These calculated values have been blurred a little, so none is exact

approximate HSE06 run on bulk 2H-WSe2, vacancy on the tungsten site finished: transition level above valence band (-1/-2) = 0.76 eV
approximate HSE06 run on litharge-type SnO, vacancy of O next to a vacancy of Sn finished: binding energy (positive if they attract) (v_O(+2) + v_Sn(-2) → v_O–v_Sn(0)) = 1.8 eV